Crystal  Symmetry  System  Functional  Result
Cs₂Ba₂SbAsO₆  P2₁  temperature: 300  ML-r2SCAN  isotropic average of the lattice thermal conductivity tensor at 300 K without isotopic disorder (phonon Boltzmann equation, r2SCAN meta-GGA) 0.50 W/m-K
ScGa₇Se₂₀  F222  at T = 300 K  ML-r2SCAN  kL (no isotope scattering) 1.37 W/m-K
La₂ZnSnS₅  Cmc2₁  -  ML-r²SCAN+rVV10  isotropic average of the lattice thermal conductivity tensor at 300 K without isotopic disorder (phonon Boltzmann equation, r2SCAN meta-GGA) 1.46 W/m-K
KDyAl3As2S4  P21  at 300 K  ML-r²SCAN+rVV10  kL (no isotope scattering) 1.64 W/m-K
Ho(SO₃)F  P2₁/c  at T = 300 K  ML-r2SCAN  kL (no isotope scattering) 2.75 W/m-K
Bi2SnO4  P21  temperature: 300  ML-r2SCAN  isotropic average of the lattice thermal conductivity tensor at 300 K without isotopic disorder (phonon Boltzmann equation, r2SCAN meta-GGA) 1.34 W/m-K
MgTaBeCu₃Te₆  P4̄3m  at T = 300 K  ML-r2SCAN  kL (no isotope scattering) 5.1 W/m-K
La2Fe2Te5  P31c  at 300 K  ML-r2SCAN  kL (no isotope scattering) 0.79 W/m-K
SrPbSnO₄  P2₁2₁2₁  at T = 300 K  ML-r2SCAN  kL (no isotope scattering) 1.62 W/m-K
Cs₂LiGaP₂  Ibam  at T = 300 K  ML-r²SCAN+rVV10  kL (no isotope scattering) 2.31 W/m-K
ordered ZnTe₀.₅Se₀.₅  Cm  -  ML-r2SCAN  isotropic average of the lattice thermal conductivity tensor at 300 K without isotopic disorder (phonon Boltzmann equation, r2SCAN meta-GGA) 11.4 W/m-K
SrZnOSe  R3m  temperature: 300  ML-r2SCAN  isotropic average of the lattice thermal conductivity tensor at 300 K without isotopic disorder (phonon Boltzmann equation, r2SCAN meta-GGA) 6.4 W/m-K
K9Rb3Mg6Si4Sn2  Pm  temperature: 300  ML-r²SCAN+rVV10  isotropic average of the lattice thermal conductivity tensor at 300 K without isotopic disorder (phonon Boltzmann equation, r2SCAN meta-GGA) 0.62 W/m-K
ScP  F-43m  temperature: 300  ML-r²SCAN+rVV10  isotropic average of the lattice thermal conductivity tensor at 300 K without isotopic disorder (phonon Boltzmann equation, r2SCAN meta-GGA) 23.6 W/m-K
AlSiSe  R3̄m  temperature: 300  ML-r²SCAN+D4  isotropic average of the lattice thermal conductivity tensor at 300 K without isotopic disorder (phonon Boltzmann equation, r2SCAN meta-GGA) 31.6 W/m-K
NaSrAs  P6̄2m  -  ML-r²SCAN+rVV10  isotropic average of the lattice thermal conductivity tensor at 300 K without isotopic disorder (phonon Boltzmann equation, r2SCAN meta-GGA) 2.87 W/m-K
Ag₂ScGaSe₄  I4̄  at T = 300 K  ML-r²SCAN+rVV10  kL (no isotope scattering) 0.44 W/m-K
Mn3Cu2Ge6S16  P4/mnc  at 300 K  ML-r²SCAN+rVV10  kL (no isotope scattering) 3.02 W/m-K
Gd3Y5O12  P1  at 300 K  ML-r2SCAN  kL (no isotope scattering) 9.8 W/m-K
AgCd₂AlSe₄  P3̄1c  at T = 300 K  ML-r2SCAN  kL (no isotope scattering) 0.78 W/m-K
MgTiSb₂F₁₂  P3  at T = 300 K  ML-r2SCAN  kL (no isotope scattering) 0.83 W/m-K
ordered GaAs₀.₂₅P₀.₇₅  P4̄3m  at T = 300 K  ML-r²SCAN+rVV10  kL (no isotope scattering) 58 W/m-K
Ba₂GeO₄  P4₂/ncm  at T = 300 K  ML-r2SCAN  kL (no isotope scattering) 2.50 W/m-K
Y₅Mg₃Ti₃Mo₂ClO₂₀  C2/c  at T = 300 K  ML-r2SCAN  kL (no isotope scattering) 3.6 W/m-K
CdBe₂Te₃  R3̄m  temperature: 300  ML-r2SCAN  isotropic average of the lattice thermal conductivity tensor at 300 K without isotopic disorder (phonon Boltzmann equation, r2SCAN meta-GGA) 3.4 W/m-K
CaSn₂B₉O₁₈  R3  -  ML-r²SCAN+rVV10  isotropic average of the lattice thermal conductivity tensor at 300 K without isotopic disorder (phonon Boltzmann equation, r2SCAN meta-GGA) 1.91 W/m-K
Pb2ZnSi2O7  P-1  at 300 K  ML-r2SCAN  kL (no isotope scattering) 1.25 W/m-K
Al₆WO₁₂  R3̄  -  ML-r2SCAN  isotropic average of the lattice thermal conductivity tensor at 300 K without isotopic disorder (phonon Boltzmann equation, r2SCAN meta-GGA) 10.2 W/m-K
AgZn₂CrSe₄  I4̄2m  -  ML-r²SCAN+rVV10  isotropic average of the lattice thermal conductivity tensor at 300 K without isotopic disorder (phonon Boltzmann equation, r2SCAN meta-GGA) 1.99 W/m-K
ZnInRhS₄  Imma  at T = 300 K  ML-r2SCAN  kL (no isotope scattering) 10.6 W/m-K
Ba₂₄Zr₃RuO₃₁S  Cm  -  ML-r2SCAN  isotropic average of the lattice thermal conductivity tensor at 300 K without isotopic disorder (phonon Boltzmann equation, r2SCAN meta-GGA) 1.38 W/m-K
Na2LiP7  P-1  at 300 K  ML-r2SCAN  kL (no isotope scattering) 0.71 W/m-K